Estimates, from a fitted model

For each compound: ML-estimated bandgap [eV]; ML-estimated bulk modulus [GPa]; ML-estimated Young's modulus [GPa]
K3Dy2Mg3Sb2As3 = 1.10 35.6 57
orthorhombic RbPd2Br5 (space group Pnma, orthorhombic) = 1.68 14.3 18.7
Rb2Sn0.96Te0.04Br3Cl3 = 2.91 12.4 16.2
Ce3SbBr2O5 = 2.62 63 82
CdSe0.93S0.07 = 1.74 54 43.3
Sr3InFe3S9 = 0.93 49.3 55
Sr3Hf3Tl4S11 = 2.05 43.7 61
InP0.9Sb0.1 = 1.12 66 80
orthorhombic SrMgSiSe4 (space group Fdd2, orthorhombic) = 3.19 38.9 51
Na2ZnGe3Se8 = 2.39 24.0 31.4
In0.51Ga1.49HgSe4 = 1.85 38.6 51
Ba2LaGaTe5 = 1.15 32.3 42.3
Li2Ga2SiS6 = 4.07 38.4 56
H7NbN4 = 3.61 25.3 43.4
Na3ZnSiAg11S10 = 1.95 47.5 36.3
orthorhombic ScSnBO4 (space group Pnma, orthorhombic) = 3.41 94 118
tetragonal Tl0.8La0.41Pb0.59S2 (space group I4/mcm, tetragonal) = 1.56 34.4 45.1
Cd3Ga2S6 = 2.87 52 52
Ba0.9Hg0.1I2 = 4.18 20.4 24.3
FeCSe = 1.30 55 101
KNdO2 = 5.07 76 115
LiC4O2N2H3Se = 3.09 14.4 21.2
Ba2TiFe2S7 = 0.51 44.5 54
NdHgCrS4 (space group Ama2) = 1.40 70 77
CsAl(MoO3)2 = 1.73 98 137
Pb3La2(AsO4)4 = 4.06 86 97
Na11Mg2Sb5 = 1.13 24.0 32.3
MgSn2(PO5)2 = 4.95 105 159
BaBiS3 = 1.27 41.2 57
Y3LuS6 = 2.39 76 86
BaCS0.6O2.4 = 4.43 38.6 43.3
SbBrSe2O7 = 3.60 25.3 42.3